crystal; symmetry; case; method; filled surface states above valence top [eV]
tetragonal ZnMoO4 (110) surface; I4_1/amd; -; ML-DFT-r2SCAN; 0.170
trigonal Cs2UF6 (0001) surface; P-3; -; ML-r2SCAN+U; 0.211
Sr5Mg4SiO11; R-3c; (12-32) surface; ML-DFT-r2SCAN; 0.433
monoclinic Cu2UO2(AsO4)2 (31-2) surface; C2/m; -; ML-DFT-r2SCAN; 0.211
Sr10Th2CdTe5Se14; R-3m; (0001) surface; ML-r2SCAN+rVV10; 0.250
orthorhombic NaUO2(BO3); Pmn2_1; (001) face; ML-DFT-r2SCAN; 0.160
triclinic PtMn4Si5O15 (100) surface; P-1; -; ML-r2SCAN+U; 0.199
orthorhombic VNS (010) surface; Pca2_1; -; ML-DFT-r2SCAN; 0.126